Rough figures, taken from calculations and perturbed at random

{"formula": "ZrSiO4", "sg": "I41/amd", "case": "P migration by the interstitial mechanism, zircon-type, charge +5", "xc": "approximate DFT-r2SCAN", "remark": "r2SCAN's barrier changed by -0.30 eV from the smaller supercell to the larger, so it may not be converged in the cell's size; In r2SCAN a form with the displaced host atom further from the guest, or the host further rearranged, lies up to 0.6 eV below the lowest compact form", "migration energy (Em) parallel to [0 0 1] [eV]": 1.62}